Q: What does ML-r²SCAN+rVV10 give for Nb-ended Nb$_{2}$AlC(0001) covered by RuAl(110) (remark: this method failed a lab check)?
A: The interface separation energy is 5.19 J m⁻².